Surrogate-model predictions

Q: What does estimated r²SCAN+rVV10 give for a film of zirconium monogermanide (001) on Co2AlSi2(0001)?
A: The work of separation (WoS) is 3.1 J/m².

Q: What does estimated r²SCAN+rVV10 give for a film of rhodium silicide (100) on hexagonal niobium nitride (10-10)?
A: The work of separation (WoS) is 2 J/m².

Task: estimate the estimated r²SCAN+rVV10 result for a film of LuMg(100) on scandium diboride (11-20).
Answer: work of separation (WoS) 3.4 J/m²

Task: estimate the estimated r²SCAN+rVV10 result for a film of Nb2Se(001) on Nb4AlC3(0001).
Answer: work of separation (WoS) 2.6 J/m²

Task: estimate the estimated r²SCAN+rVV10 result for Fm-3m Ag(100) on F-43m ZnSe(100) (remark: this method failed a lab check: work of separation).
Answer: work of separation (WoS) 1 J/m²

Task: estimate the estimated r²SCAN+rVV10 result for a film of cubic lanthanum(111) on molybdenum diphosphide (010).
Answer: work of separation (WoS) 2.9 J/m²

Q: What does estimated r²SCAN+rVV10 give for Cu(001) on B2O3(01−11) (trigonal boria structure) (remark: this method failed a lab check: a work of adhesion's change between two substrates)?
A: The interfacial cleavage energy is 0.4 J/m².

Task: estimate the estimated r²SCAN+rVV10 result for a film of Cu3Al(001) on Ba2ZnN2(001) (remark: this method failed a lab check: work of separation).
Answer: work of separation (WoS) 1.7 J/m²

Task: estimate the estimated r²SCAN+rVV10 result for the YB-ended yttrium diboride (11−21)/lanthanum(001) interface (remark: this method has passed no lab check, and failed one on pairs that react).
Answer: interfacial cleavage energy 2.3 J/m²

Task: estimate the estimated r²SCAN+rVV10 result for P2/c ZnWO4(010) on Pmn21 AgCd2GaS4(100).
Answer: work of separation (WoS) 0.6 J/m²

Task: estimate the estimated r²SCAN+rVV10 result for a film of molybdenum phosphide (0001) on YCu5(10-10).
Answer: work of separation (WoS) 3.5 J/m²

Q: What does estimated r²SCAN+rVV10 give for a film of hafnium disilicide (021) on dysprosium chloride (001) (remark: this method failed a lab check: work of separation)?
A: The work of separation (WoS) is 0.4 J/m².

Task: estimate the estimated r²SCAN+rVV10 result for a film of cubic niobium nitride (100) on strontium oxide (100) (remark: this method failed a lab check: work of separation).
Answer: work of separation (WoS) 1.2 J/m²

Task: estimate the estimated r²SCAN+rVV10 result for Fm-3m Pd(111) on I4/mmm HfH2(101).
Answer: work of separation (WoS) 3.8 J/m²

Task: estimate the estimated r²SCAN+rVV10 result for Pm-3m YMg(110) on Fd-3m ZrW2(110).
Answer: work of separation (WoS) 3.5 J/m²

Q: What does estimated r²SCAN+rVV10 give for Fm-3m DyH2(111) on I-42d CuGaS2(101) (remark: this method failed a lab check: work of separation)?
A: The work of separation (WoS) is 1.5 J/m².

Task: estimate the estimated r²SCAN+rVV10 result for a film of ZrNi3(0001) on bismuth oxychloride (001) (remark: this method failed a lab check: work of separation).
Answer: work of separation (WoS) 0.8 J/m²

Q: What does estimated r²SCAN+rVV10 give for Im-3m Fe(110) on I4122 CdAs2(100) (remark: this method failed a lab check: work of separation)?
A: The work of separation (WoS) is 2.1 J/m².

Q: What does estimated r²SCAN+rVV10 give for a film of vanadium nitride (100) on CZTSe(100) (remark: this method failed a lab check: work of separation)?
A: The work of separation (WoS) is 0.8 J/m².

Task: estimate the estimated r²SCAN+rVV10 result for I4/mcm CuAl2(211) on Pm-3m ThTe(110).
Answer: work of separation (WoS) 1.8 J/m²

Task: estimate the estimated r²SCAN+rVV10 result for a film of LaZn5(10-10) on VTc(110).
Answer: work of separation (WoS) 3.4 J/m²

Q: What does estimated r²SCAN+rVV10 give for a film of PdCu3(110) on molybdenum trioxide (100) (remark: this method failed a lab check: work of separation)?
A: The work of separation (WoS) is 1.2 J/m².

Q: What does estimated r²SCAN+rVV10 give for a film of ruthenium aluminide (110) on Zr2Se(100)?
A: The work of separation (WoS) is 2.6 J/m².

Q: What does estimated r²SCAN+rVV10 give for P63/mmc Zr2InN(0001) on P42/mnm TiO2(110) (remark: this method failed a lab check: work of separation)?
A: The work of separation (WoS) is 3.8 J/m².

Q: What does estimated r²SCAN+rVV10 give for a film of FeNi3(110) on PtAl(100)?
A: The work of separation (WoS) is 3.4 J/m².

Q: What does estimated r²SCAN+rVV10 give for the B-ended scandium diboride (11−21)/nickel(111) interface (remark: this method has passed no lab check, and failed one on pairs that react)?
A: The interfacial cleavage energy is 5 J/m².

Task: estimate the estimated r²SCAN+rVV10 result for a film of chromium aluminum carbide (0001) on yttrium oxyfluoride (01-12) (remark: this method failed a lab check: work of separation).
Answer: work of separation (WoS) 1.4 J/m²

Task: estimate the estimated r²SCAN+rVV10 result for Fm-3m LiBr(100) on P41212 SiO2(001).
Answer: work of separation (WoS) 1.1 J/m²

Q: What does estimated r²SCAN+rVV10 give for Fd-3m LuRh2(111) on Fd-3m TiW(111) [bcc (111)]?
A: The work of separation (WoS) is 5.5 J/m².

Q: What does estimated r²SCAN+rVV10 give for a film of chromium(110) on boron oxide (01-11) (remark: this method failed a lab check: work of separation)?
A: The work of separation (WoS) is 1.1 J/m².

Q: What does estimated r²SCAN+rVV10 give for a film of ruthenium aluminide (100) on Cu2ZnSiTe4(001) (remark: this method failed a lab check: work of separation)?
A: The work of separation (WoS) is 3 J/m².

Task: estimate the estimated r²SCAN+rVV10 result for the Mo-ended strontium molybdate(IV) (001)/gold(111) interface (remark: this method has passed no lab check, and failed one on pairs that react).
Answer: interfacial cleavage energy 1.6 J/m²